# Properties predicted by machine learning (not simulated directly)

We ran ML-r²SCAN on largely disordered Al3Pt on amorphous ZrO2 (remark: a learned potential made the glass) and found that its work of separation with slabs frozen at the interface geometry is 2.54 J m⁻².

We ran ML-r²SCAN on Pt3Zn on amorphous HfO2 (remark: a learned potential made the glass) and found that its work of separation with slabs frozen at the interface geometry is 1.58 J m⁻².

We ran ML-r²SCAN on crystalline HfMoC2 on amorphous SiO2 (remark: a learned potential made the glass) and found that its work of separation with slabs frozen at the interface geometry is 1.02 J m⁻².

When Rh3Hf on amorphous SiO2 is calculated with ML-r²SCAN (remark: a learned potential made the glass), the work of separation with slabs frozen at the interface geometry is 1.12 J m⁻².

When Pb3Sr on amorphous SiO2 is calculated with ML-r²SCAN (remark: a learned potential made the glass), the work of separation with slabs frozen at the interface geometry is 0.97 J m⁻².

When TiOs on amorphous Al2O3 is calculated with ML-r²SCAN (remark: a learned potential made the glass), the work of separation with slabs frozen at the interface geometry is 3.01 J m⁻².

When crystalline IrMo on amorphous Al2O3 with 4.5 O/nm² between them is calculated with ML-r²SCAN (remark: a learned potential made the glass), the work of separation with slabs frozen at the interface geometry is 2.18 J m⁻².

We ran ML-r²SCAN on Tl3Au on amorphous HfO2 (remark: a learned potential made the glass) and found that its work of separation with slabs frozen at the interface geometry is 0.36 J m⁻².